Please note that all values here are machine-learned estimates of the indicated method's results, not actual calculations or measurements. Some random noise has been added.

In the ML-HSE06 description of Si containing Ba at a site normally held by Si and the Cl_i defect as nearest neighbours (remark: all defects neutral), the binding energy is 2.2 eV.
For reference, the ML-HSE06 pair binding energy for the Ni_i defect with substitutional Ba on the Ge site as its nearest neighbour in Ge (remark: all defects neutral) is about 1.8 eV.
In ML-HSE06, the binding energy (drop in energy from two distant neutral defects to one neutral pair) associated with the 1NN complex of an extra W atom between lattice sites with an interstitial Ag atom in Ge is 0.3 eV.
Entry for Cu on the Si sublattice and substitutional Cr in adjacent positions in the Si lattice: ML-HSE06 pair binding energy (neutral charge states, negative if unbound) = about 0.7 eV.
The ML-HSE06 number for the interstitial detachment energy (cost of moving the added interstitial far from the cluster, all species neutral) of one Li atom in an interstitial position attached to the vacancy-dopant cluster NV in silicon is 2.39 eV.
Method: ML-HSE06; property: defect binding energy (pair and separate parts all uncharged, positive means bound); structure: an interstitial Nb atom as a nearest neighbour of the Pt interstitial in SiGe (F-43m); value: 0.5 eV.
ML-HSE06 | a cluster of one B and one P substituted next to a vacancy in Si (remark: all defects neutral) | cumulative binding energy | about 2.4 eV
This section concerns the Cd-on-Si substitution and interstitial Hf on neighbouring sites in Si (Fd-3m) (remark: all defects neutral), whose pair binding energy in ML-HSE06 is 2.2 eV.
This section concerns interstitial Au next to Te substituting for Ge in germanium, whose defect-pair binding energy (all species neutral, positive for attraction) in ML-HSE06 is 1.1 eV.
Note that the ML-HSE06 neutral complex binding energy for one Fe atom in an interstitial position as a nearest neighbour of substitutional F in Ge (Fd-3m) is about 2.31 eV.
The pair stabilization energy (energy saved by combining two neutral defects into a neutral complex) obtained with ML-HSE06 for SiGe with P at a site normally held by Si sitting right next to a single Ag interstitial is 0.5 eV.
With the ML-HSE06 functional, the cluster binding energy (isolated neutral vacancy and dopants minus the neutral cluster) for a vacancy with two Be and one In on neighbouring lattice sites in germanium works out to about 2.60 eV.
For interstitial C as a nearest neighbour of an extra Ni atom between lattice sites in Si, the defect-pair binding energy (all species neutral, positive for attraction) expected from ML-HSE06 is 1.5 eV.
The entry for the complex formed when an interstitial Ta atom joins a single Zn2V defect in Si (Fd-3m) records the ML-HSE06 attachment energy (one extra neutral interstitial joining a neutral cluster, positive if bound) as 2.6 eV.
Within ML-HSE06, the defect-pair binding energy (all species neutral, positive for attraction) for a pair of adjacent defects in Ge (Fd-3m) comprising a substitutional Cu atom and Ag occupying one Ge site comes to 0.9 eV.
Checked the ML-HSE06 pair dissociation energy (energy needed to split the neutral pair into isolated neutral defects) for substitutional Al with one vanadium atom in an interstitial position as its nearest neighbour in Si (Fd-3m) and got 1.8 eV.
In this work, the association energy (energy released on pairing, with all species neutral) for the nearest-neighbour configuration of the Co-on-Si substitution and the Hf interstitial in silicon at the ML-HSE06 level is about 2.17 eV.
